Estimated by a model fitted to DFT

estimated HSE06 run on baddeleyite-type HfO2, cobalt interstitial paired with an indium substitutional on hafnium finished: binding energy (positive if they attract) (In_Hf(-1) + Co_i(+2) → In_Hf–Co_i(+1)) = 0.78 eV